amorphous P88Ti12 oxide
functional: an ML model of a learned potential
mass density: 2.8 g cm⁻³

amorphous Ga₂₁Si₅₆Se₂₃
functional: an ML model of a learned potential
mass density: 3.9 g cm⁻³

amorphous As₂₇Sb₄Se₁₅S₅₄
functional: an ML model of a learned potential
mass density: 3.2 g cm⁻³

amorphous Ga₂₉Se₇₁
functional: an ML model of a learned potential
mass density: 4.4 g cm⁻³

amorphous Ge₄₁Si₇Se₅₂
functional: an ML model of a learned potential
mass density: 4.4 g cm⁻³

amorphous As33Ge11Se56
functional: an ML model of a learned potential
mass density: 4.2 g cm⁻³

amorphous Si89Ta8Ti3 oxide
functional: an ML model of a learned potential
mass density: 2.6 g cm⁻³

amorphous Ge₁₂Sb₂₆Se₁₃S₄₉
functional: an ML model of a learned potential
mass density: 3.8 g cm⁻³

amorphous Si71Sc20Ti9 oxide
functional: an ML model of a learned potential
mass density: 2.5 g cm⁻³

amorphous Ge24Si33Se43
functional: an ML model of a learned potential
mass density: 3.8 g cm⁻³

amorphous Sr33Ta30Si24Al13 oxynitride with 23% N
functional: an ML model of a learned potential
mass density: 5.1 g cm⁻³

amorphous 85.7SiO₂·13.1Ta₂O₅·1.1Al₂O₃
functional: an ML model of a learned potential
mass density: 3.3 g cm⁻³

amorphous 79.5SiO₂·8Y₂O₃·5.7La₂O₃·6.8TiO₂
functional: an ML model of a learned potential
mass density: 3.1 g cm⁻³

amorphous 52TiO₂·48SiO₂
functional: an ML model of a learned potential
mass density: 3.0 g cm⁻³

amorphous Ge₁₆Sb₁₀S₇₄
functional: an ML model of a learned potential
mass density: 2.7 g cm⁻³

amorphous 84SiO₂·12MgO·4SrO
functional: an ML model of a learned potential
mass density: 2.3 g cm⁻³

amorphous Ge₁₁Te₇₄Se₁₅
functional: an ML model of a learned potential
mass density: 5.3 g cm⁻³

amorphous La44Si41Al15 oxynitride with 14% N
functional: an ML model of a learned potential
mass density: 4.5 g cm⁻³

amorphous Al₀.₅₃Si₀.₄₇O₁.₂₆₂N₀.₃₁₅
functional: an ML model of a learned potential
mass density: 2.7 g cm⁻³

amorphous Si₀.₇Al₀.₂₄La₀.₀₆O₁.₁₆₈N₀.₄₅₄
functional: an ML model of a learned potential
mass density: 2.9 g cm⁻³

amorphous Si₁₆As₂₆Te₄₄S₁₄
functional: an ML model of a learned potential
mass density: 4.3 g cm⁻³

amorphous As35Sb13Ge12Te40
functional: an ML model of a learned potential
mass density: 5.4 g cm⁻³

amorphous 52.7Al₂O₃·36.6SiO₂·10.7TiO₂
functional: an ML model of a learned potential
mass density: 2.8 g cm⁻³

amorphous As₃₈Te₃₃Se₂₉
functional: an ML model of a learned potential
mass density: 4.9 g cm⁻³